Machine-learning estimates, not calculations

- α-aluminum oxide (R-3c, no. 167), Li on the Al site paired with Li on the Al site: ML-HSE06 (remark: shallow levels aren't counted) trap level E_t − E_v (0/-1) 1.51 eV